Machine-learning estimates, not calculations

With ML-hybrid DFT (HSE06), we obtain for the (Sn$_{\mathrm{Al}}$ + N$_{\mathrm{O}}$) complex in sapphire (alumina) a binding energy E$_b$ (> 0 is attractive) for N$_{\mathrm{O}}^{0}$ + Sn$_{\mathrm{Al}}^{+}$ -> (N$_{\mathrm{O}}$-Sn$_{\mathrm{Al}}$)$^{+}$ of 0.31 eV.
With ML-predicted hybrid DFT (HSE06), we obtain for Ca on Hf's site next to Re on Hf's site in monoclinic HfO2 (P21/c) a binding energy E$_b$ (> 0 is attractive) for neutral defects of 4.97 eV.
With surrogate hybrid DFT (HSE06), we obtain for interstitial Li next to interstitial Si in 4H-SiC (P63mc) a binding energy E$_b$ (> 0 is attractive) for Li$_{\mathrm{i}}^{+}$ + Si$_{\mathrm{i}}^{+}$ -> (Li$_{\mathrm{i}}$-Si$_{\mathrm{i}}$)$^{2+}$ of 0.26 eV.
With ML-hybrid DFT (HSE06), we obtain for the (P$_{\mathrm{Ga}}$ + Mo$_{\mathrm{Ga}}$) complex in beta-gallium oxide (C2/m, #12) a binding energy E$_b$ (> 0 is attractive) for Mo$_{\mathrm{Ga}}^{3+}$ + P$_{\mathrm{Ga}}^{2+}$ -> (Mo$_{\mathrm{Ga}}$-P$_{\mathrm{Ga}}$)$^{5+}$ of -1.65 eV.